These calculated values have been blurred a little, so none is exact

- rutile GeO2, interstitial N atoms [-1]: approximate r2SCAN kinetic barrier to long-range diffusion (in all three dimensions) 2.03 eV
- α-Al2O3 (R-3c), C on Al's site next to C on Al's site: approximate HSE06 transition level below conduction band (+4/+3) 7.85 eV
- zinc-blende GaP (F-43m), Mg on Ga's site next to a vacancy of Ga: approximate HSE06 (remark: Mg_Ga–v_Ga(0) can rearrange into a lower defect; Mg_Ga–v_Ga can rearrange into a lower defect; v_Ga can rearrange into a lower defect) stabilization energy of the pair in Mg_Ga(-1) + v_Ga(0) + h⁺ → Mg_Ga–v_Ga(0) 1.3 eV
- TiO2, Mo_i in the +6 charge state, rutile: approximate HSE06 (remark: r2SCAN's barrier changed by +0.97 eV from the smaller supercell to the larger, so it may not be converged in the cell's size) migration enthalpy (along [1 -1 0]) 1.05 eV
- β-Ga2O3, single H interstitial and a single Zr atom replacing Ga side by side: approximate HSE06 binding energy (positive if they attract) (between neutral defects) 0.2 eV
- silicon, In_Si-Sn_Si pair: approximate HSE06 binding energy with the Fermi level at the conduction band's bottom -0.34 eV
- 4H-SiC, nearest-neighbor pair of a vacancy on the carbon site and a missing carbon atom: approximate HSE06 binding energy (positive if they attract) (v_C(+1) + v_C(+1) → v_C–v_C(+2)) 0.65 eV
- hexagonal La2O3 (P-3m1), Hf atom occupying a La site next to a missing O atom: approximate HSE06 association energy for Hf_La(+1) + v_O(0) → Hf_La–v_O(+1) 0.12 eV